Estimates, from a fitted model

For each compound: ML-estimated elastic constant C44 [gigapascals]; ML-estimated melting point [K]
Fe0.17Ni0.83, 122, 1614
Fe1.1Ni2.9, 121, 1654
cerium monocarbide, 30.5, 2133
As3Sb7, 37.1, 841
Cu3Sc2Si3O12, 67, 1825
V0.2Mo0.8, 97, 2506
manganese(II) hydride, 42.6, 1032
Ni2HoB2N, 74, 1921